Estimates for ideal, clean interfaces

At the ML-r²SCAN+rVV10 level, I41md NbP(103) on C2/m As2Te3(001) (remark: this method failed a lab check: work of separation) shows a work of separation per unit area of 0.81 J/m^2.

According to ML-r²SCAN+rVV10, the ThP (100) (Fm-3m)/RuAl (110) (Pm-3m) interface has a work of separation per unit area of 2.89 J/m^2.

At the ML-r²SCAN+rVV10 level, CuPd (110) deposited on W2C (111) (remark: this method has passed no lab check, and failed one on pairs that react) shows an interface separation energy of 3.66 J/m^2.

At the ML-r²SCAN+rVV10 level, the GdGaO3 (100) (Pnma)/Li2Te (110) (Fm-3m) interface shows a work of separation per unit area of 0.54 J/m^2.

According to ML-r²SCAN+rVV10, the LuIr2 (110) (Fd-3m)/InNbO4 (010) (P2/c) interface (remark: this method failed a lab check: work of separation) has a work of separation per unit area of 2.08 J/m^2.

According to ML-r²SCAN+rVV10, the Fe3Si (110) (Fm-3m)/Ba3MgNb2O9 (10-12) (P-3m1) interface (remark: this method failed a lab check: work of separation) has a work of separation per unit area of 1.45 J/m^2.

According to ML-r²SCAN+rVV10, P63/mmc Ti2AlN(0001) on Pm-3m NbRh3(110) has a work of separation per unit area of 5.33 J/m^2.

According to ML-r²SCAN+rVV10, the In (001) (I4/mmm)/Zr2Si (211) (I4/mcm) interface has a work of separation per unit area of 2.15 J/m^2.

At the ML-r²SCAN+rVV10 level, Ce (111) deposited on Pd2Si (11−21) (remark: this method has passed no lab check, and failed one on pairs that react) shows an interface separation energy of 2.91 J/m^2.

According to ML-r²SCAN+rVV10, the ZrNi3 (10-10) (P63/mmc)/MgPd (110) (Pm-3m) interface has a work of separation per unit area of 3.17 J/m^2.

According to ML-r²SCAN+rVV10, the ErMg (110) (Pm-3m)/Fe2B (211) (I4/mcm) interface has a work of separation per unit area of 3.2 J/m^2.

At the ML-r²SCAN+rVV10 level, P63/m Nb3Se4(10-10) on P41212 SiO2(001) (remark: this method failed a lab check: work of separation) shows a work of separation per unit area of 1.38 J/m^2.